Crystal, Space group, Case, Theory, Remark, Result
RhMgO3, Cmcm, (001)-oriented surface, ML-r²SCAN, -, adsorption energy of H by r2SCAN -1.8 eV
MoScO4Cl, C2/m, -, ML-r²SCAN, without LO-TO splitting, highest zone-center phonon frequency 984 cm⁻¹
amorphous SiO2/HfO2 with an oxide layer of 75% Bi and 25% Ca, -, -, ML-r²SCAN, a learned potential made the glass; this method failed a lab check; the HfO2 is largely crystalline, threshold shift -0.81 V
Bi7O5F11, C2, "(100) surface, from the bulk band edges", ML-HSE, -, ionization potential 7.7 eV
LaTa3W3MoS14, P63/m, -, ML-r²SCAN and r²SCAN+rVV10, -, electronic permittivity 10
Sr3Pb2B3O9Br, C2221, -, ML-r²SCAN, -, electronic permittivity 3.6
Cd3PdLi, Cmcm, -, ML-r²SCAN, -, plasma frequency 6.4 eV
junction between β-Al1.5In0.25Ga0.25O3 and β-Al1.25In0.5Ga0.25O3 grown on β-Al1.25In0.25Ga0.5O3(001), -, -, an ML model of a dielectric-dependent hybrid + spin-orbit coupling, this method failed a lab check, hole barrier from the first layer into the second -0.2 eV